Surrogate-model predictions

At the ML-predicted HSE06 level, a complex of the Ca_Al substitutional defect and one N atom in an interstitial position at nearest-neighbour separation in wurtzite AlN (remark: shallow levels aren't counted) shows a transition level above valence band (+2/+1) of 1.05 eV.